# Learned estimates of DFT results (not calculations)

ML-r2SCAN with HSE06 band edges run on tungsten diboride/c-BN (001) Schottky contact (remark: this method failed a lab check) finished: Schottky barrier to the conduction band = 2.70 eV